Machine-learning estimates for real and hypothetical materials (not simulated directly):

compound & space group & functional & hole mass [m_e] \\
\hline
Ca4Mg2Cl9F3 & C2/c & ML-r2SCAN+rVV10 & 5.1 \\
ZnCaZr8(PO4)12 & P-1 & ML-r2SCAN meta-GGA & 19.1 \\